These calculated values have been blurred a little, so none is exact

MgO in Fm-3m, S migration by the interstitial mechanism, rock-salt, charge 0
functional: approximate r2SCAN
migration barrier (in all three dimensions): 1.32 eV

cubic BN, diffusing Ar interstitials [0]
functional: approximate r2SCAN
activation energy for migration (in all three dimensions): 1.22 eV

HfO2 in P21/c, Fe_int, q = +3, monoclinic, unpaired electrons: 3
functional: approximate HSE06
remark: If the spin changes on the way, to 5 unpaired electrons, the barrier in r2SCAN could be as low as 3.09 eV; If the spin changes on the way, to 5 unpaired electrons, the barrier in HSE06 could be as low as 2.86 eV
migration enthalpy (in all three dimensions): 3.19 eV